Neural-network predictions (not simulated directly):

[ML-r²SCAN] La2Ru2Ag (C2/c): plasma energy = 2.3 eV
[ML-r2SCAN+rVV10] PtBa₃Sb₃Ge₂ (P6̄2m, #189): plasma energy = 3.2 eV
[ML-r²SCAN] MgNbTiC (P6₃mc, #186): plasma energy = 3.5 eV
[ML-r²SCAN] Hf3InCu3Ni2 (P3m1): plasma energy = 2.8 eV
[ML-r²SCAN] ZnZr₃C (Pm3̄m, #221): plasma energy = 3.1 eV
[ML-r²SCAN] AlCo₂Y₅ (I4/mcm, #140): plasma energy = 1.9 eV
[ML-r²SCAN] Ga3Au (P63cm): plasma energy = 6.3 eV
[ML-r²SCAN] MgCu2Ge (P63/mmc): r2SCAN plasma frequency = 5.7 eV
[ML-r²SCAN] MgPd5Au2 (Pbam): plasma energy = 4.6 eV
[ML-r²SCAN] Al₈Rh₂Ru (Immm, #71): plasma energy = 3.8 eV
[ML-r²SCAN] Y18Al12Sn5Pt15 (P-4m2): plasma energy = 2.4 eV
[ML-r²SCAN] PtMoTa₆ (I4/mmm, #139): plasma energy = 4.6 eV